Properties predicted by machine learning:

## tetragonal Cu2RhGe (P4/mmm)
ML-r2SCAN meta-GGA results
cohesive energy: 4.40 eV/atom

## Cd2TeSe (P3m1)
ML-r2SCAN+rVV10 results
cohesive energy: 2.56 eV/atom

## orthorhombic Zn2RhPt (Pmm2)
ML-r2SCAN meta-GGA results
cohesive energy: 4.02 eV/atom

## cubic Cs3Ga6Si7As4 (F-43m)
ML-r2SCAN+rVV10 results
cohesive energy: 3.63 eV/atom

## monoclinic SrCoBi (Cm)
ML-r2SCAN+rVV10 results
cohesive energy: 3.50 eV/atom

## orthorhombic CoRu5Ga6 (Cmmm)
ML-r2SCAN meta-GGA results
cohesive energy: 4.76 eV/atom

## hexagonal Sc12AlZn3SbF3 (P-6m2)
ML-r2SCAN meta-GGA results
cohesive energy: 4.24 eV/atom

## AlSbSe3 (C2/m)
ML-r2SCAN+rVV10 results
cohesive energy: 3.53 eV/atom

## EuNbSi2 (P21/m)
ML-r2SCAN meta-GGA results
cohesive energy: 5.10 eV/atom

## rhombohedral Mg8InBi6 (R-3)
ML-r2SCAN+rVV10 results
cohesive energy: 2.42 eV/atom

## tetragonal NbAu3Zn2 (P4/mmm)
ML-r2SCAN meta-GGA results
cohesive energy: 3.48 eV/atom

## hexagonal Hf3Ir2Zn3 (P-62m)
ML-r2SCAN meta-GGA results
cohesive energy: 5.32 eV/atom

## RbYTe4 (P4/nbm)
ML-r2SCAN+rVV10 results
cohesive energy: 3.63 eV/atom

## rhombohedral Sn2(CN2)3 (R3c)
ML-r2SCAN meta-GGA results
cohesive energy: 5.08 eV/atom

## tetragonal TlLaNi2Y2O2 (P4/nmm)
ML-r2SCAN+rVV10 results
cohesive energy: 5.67 eV/atom

## monoclinic BeAl2Ge2O8 (P2_1/c)
ML-r2SCAN meta-GGA results
cohesive energy: 5.74 eV/atom

## orthorhombic ordered IrGe0.5Si0.5 (Pmmn)
ML-r2SCAN meta-GGA results
cohesive energy: 6.24 eV/atom

## Cd3Fe3Ir2O9 (P-1)
ML-r2SCAN meta-GGA results
cohesive energy: 4.55 eV/atom

## Ca3ScRhO6 (R-3c)
ML-r2SCAN meta-GGA results
cohesive energy: 5.84 eV/atom

## tetragonal Hf2Zr2V2GeAu (P4_2/n)
ML-r2SCAN meta-GGA results
cohesive energy: 5.56 eV/atom

## rhombohedral Ta2CTl2 (R-3m)
ML-r2SCAN+rVV10 results
cohesive energy: 5.97 eV/atom

## monoclinic PbLa2Te4 (C2/m)
ML-r2SCAN meta-GGA results
cohesive energy: 4.25 eV/atom

## cubic VCrMo2 (Fm-3m)
ML-r2SCAN meta-GGA results
cohesive energy: 4.86 eV/atom

## monoclinic Tl2ZrI2Br4 (C2/m)
ML-r2SCAN+rVV10 results
cohesive energy: 3.36 eV/atom

## rhombohedral niobium gallium carbide (Nb2GaC) (R-3m)
ML-r2SCAN meta-GGA results
cohesive energy: 6.37 eV/atom

## Sc3Tl (P63/mmc)
ML-r2SCAN meta-GGA results
cohesive energy: 3.83 eV/atom

## monoclinic Pd4Pt2Sn (C2/m)
ML-r2SCAN meta-GGA results
cohesive energy: 4.77 eV/atom

## Ni11Ir (P-3m1)
ML-r2SCAN meta-GGA results
cohesive energy: 4.87 eV/atom

## triclinic PtB2Te4O16 (P-1)
ML-r2SCAN+rVV10 results
cohesive energy: 4.47 eV/atom

## Ce2In13Co2Ag4Sn2 (P4/mmm)
ML-r2SCAN meta-GGA results
cohesive energy: 3.08 eV/atom

## orthorhombic Cu2CdTeSe (Ima2)
ML-r2SCAN meta-GGA results
cohesive energy: 2.97 eV/atom

## cubic Zr3TiMnRuO (F-43m)
ML-r2SCAN meta-GGA results
cohesive energy: 6.01 eV/atom